V$_3$Al$_6$Zr$_3$N in Fd$\bar{3}$m was studied in ML-DFT (r2SCAN) (remark: without LO-TO splitting), where its ω$_{max}$(Γ) equals 525 cm^-1.
Within ML-r2SCAN+rVV10, BaLaAgTe2Se in Cmcm (remark: without LO-TO splitting) is found to have an ω$_{max}$(Γ) of 163 cm^-1.
Within ML-DFT (r2SCAN), YSF in Pbca (remark: without LO-TO splitting) is found to have an ω$_{max}$(Γ) of 420 cm^-1.
Sr3Al4Cu2O12 in P21/m was studied in ML-r2SCAN+U (remark: without LO-TO splitting), where its ω$_{max}$(Γ) equals 836 cm^-1.
Ni$_6$Sc$_2$P$_5$ in I4/mmm was studied in ML-r2SCAN+rVV10 (remark: without LO-TO splitting), where its ω$_{max}$(Γ) equals 458 cm^-1.
Within ML-DFT (r2SCAN), Ga$_2$Ba$_3$Si$_4$O$_{14}$ in P321 (remark: without LO-TO splitting) is found to have an ω$_{max}$(Γ) of 1038 cm^-1.
Al$_2$SrO$_4$ in C2 was studied in ML-DFT (r2SCAN) (remark: without LO-TO splitting), where its ω$_{max}$(Γ) equals 912 cm^-1.
C$_{16}$H$_{12}$O$_2$S$_2$ in P2$_1$/c was studied in ML-r2SCANh (remark: without LO-TO splitting), where its ω$_{max}$(Γ) equals 3199 cm^-1.
Within ML-r2SCAN+rVV10, GeS in P3m1 (remark: without LO-TO splitting) is found to have an ω$_{max}$(Γ) of 351 cm^-1.
Al$_2$LiPN$_4$ in I$\bar{4}$2m was studied in ML-DFT (r2SCAN) (remark: without LO-TO splitting), where its ω$_{max}$(Γ) equals 950 cm^-1.
Within ML-r2SCAN+U, BaMg3V2O8(OH)2 in R-3m (remark: without LO-TO splitting) is found to have an ω$_{max}$(Γ) of 3294 cm^-1.
WTiZn$_2$O$_6$ in R3 was studied in ML-r2SCAN+U (remark: without LO-TO splitting), where its ω$_{max}$(Γ) equals 771 cm^-1.
Within ML-DFT (r2SCAN), Ni4FeO5 in I4/m (remark: without LO-TO splitting) is found to have an ω$_{max}$(Γ) of 504 cm^-1.
Within ML-DFT (r2SCAN), Sn$_7$Cu$_8$Nb$_2$O$_{27}$ in C222$_1$ (remark: without LO-TO splitting) is found to have an ω$_{max}$(Γ) of 776 cm^-1.
Rh$_4$Ga$_3$In in P6$_3$mc was studied in ML-r2SCAN+rVV10 (remark: without LO-TO splitting), where its ω$_{max}$(Γ) equals 256 cm^-1.
PtNiCuS$_4$ in Imma was studied in ML-DFT (r2SCAN) (remark: without LO-TO splitting), where its ω$_{max}$(Γ) equals 387 cm^-1.